## amorphous In50Zn41Ge9 oxide
ML-r²SCAN+rVV10 results
remark: a learned potential made the glass
mean coordination of the cations: 4.95